A fitted model's guesses for materials that may not exist.

We ran ML-r²SCAN on Mg4Sc8Al3Co2Ni3 (C2/m, No. 12) and found that its interband ε2 (0.75 eV) is 49.